Estimates for ideal, clean interfaces

surrogate r2SCAN+rVV10 gives Cu(111) [Fm-3m] on Yb(110) [Fm-3m] a work of separation of 2.3 J/m².

surrogate r2SCAN+rVV10 gives Pnma PtSi(011) on I-42d CuBS2(101) (remark: this method failed a lab check: work of separation) a work of separation of 1.7 J/m².